ML-r2SCAN meta-GGA gives a-GeO2-SrO-P2O5 (molar ratio 71.7:21.4:7) (remark: a learned potential made the glass) a dielectric constant κ (static) of 7.9.

ML-r2SCAN+rVV10 predicts that orthorhombic LaRh(111) on tetragonal InGaAs2(112) [zincblende (110)] (remark: this method failed a lab check) has a work of separation per unit area of 1.81 J/m².

an ML model of the study of adsorption in HSE06 (starting from r2SCAN's structures) predicts that the (1 0 1) surface plane of ZrNi3Cu2 in Cmmm has an energy of adsorption of OH from the Heyd–Scuseria–Ernzerhof (HSE06) functional of -1.31 eV.

ML-r2SCAN meta-GGA predicts that BaGdTe2 in P63/mmc has a formation enthalpy of -1.82 eV atom⁻¹.

ML-HSE06 hybrid DFT predicts that MgPdH2I8 in C2/m has a predicted band-gap energy of 0.84 eV.

ML-HSE06 hybrid DFT predicts that the (10-10) surface plane of Zr2N2O in P-3m1 (from the bulk band edges) has a VBM depth below vacuum of 5.43 eV.

ML-r2SCAN with HSE06 band edges predicts that ScCu2Ga on N-terminated diamond(001) (remark: this method failed a lab check) has an n-type Schottky barrier height of 3.51 eV.

ML-r2SCAN+rVV10 gives the 1L-BiOBr/Au(110) interface an unrelaxed work of separation W_sep of 0.45 J/m².

ML-r2SCAN meta-GGA gives SrLaGa2O6 in P3m1 a predicted band-gap energy of 0.00 eV.

ML-HSE06 hybrid DFT gives Ra2LiMg7V16PO36 in P-1 a high-frequency relative permittivity of 4.55.

ML-r2SCAN+rVV10 predicts that a-In0.7Sn0.3O1.65 (remark: a learned potential made the glass) has a Young's modulus E of 113 GPa.

ML-r2SCAN meta-GGA gives Fe4Pd5Au in P4/mmm a plasma energy ħω_p of 6.19 eV.

ML-r2SCAN with HSE06 band edges gives a C-on-O substitution in Zn2SiHgBi2TeO11 in P-1 (remark: further charges may be stable) a (0/-1) thermodynamic transition level above the valence band edge of 2.41 eV.

ML-r2SCAN+rVV10 predicts that a-La0.6Ca0.4O0.82N0.32 (remark: a learned potential made the glass) has a density of 5.01 g/cc.

ML-HSE06 + SOC predicts that the junction between In0.125Ga0.875As0.125P0.875 and ZnS0.3125Se0.5Te0.1875 on GaAs(001) (remark: this method failed a lab check) has a valence-band edge of In0.125Ga0.875As0.125P0.875 above that of ZnS0.3125Se0.5Te0.1875 of 0.36 eV.

ML-r2SCAN+U+rVV10 gives Ti(NO3)2·2H2O in P21/c (remark: without LO-TO splitting) a highest optical phonon frequency at Γ of 3767 cm^-1.